{"formula": "filled skutterudite BaFe4P12", "xc": "ML-r2SCAN", "spin polarization ratio at the Fermi level [%]": -69}
{"formula": "Y3ZrTi6Zn4Ni7", "sg": "Pmmm", "xc": "ML-r2SCAN", "spin polarization ratio at the Fermi level [%]": 6}
{"formula": "MgNi4Pt", "sg": "F-43m", "xc": "ML-r2SCAN", "spin polarization ratio at the Fermi level [%]": -59}
{"formula": "Zr2Co4P3", "sg": "P-62m", "xc": "ML-r2SCAN", "spin polarization ratio at the Fermi level [%]": 53}
{"formula": "MnNi8", "sg": "I4/mmm", "xc": "ML-r2SCAN", "spin polarization ratio at the Fermi level [%]": -56}
{"formula": "VMn14Al", "sg": "Cmmm", "xc": "ML-r2SCAN", "spin polarization ratio at the Fermi level [%]": -10}
{"formula": "Hf3NbMn4", "sg": "Pmmm", "xc": "ML-r2SCAN", "spin polarization ratio at the Fermi level [%]": -44}
{"formula": "Cu2CoGa", "sg": "P4/mmm", "xc": "ML-r2SCAN", "spin polarization ratio at the Fermi level [%]": -6}